formula	symmetry	functional	CBM effective mass [mₑ]
InPa3Li3Sb2Cl18	P-1	ML-r2SCAN+rVV10	14.7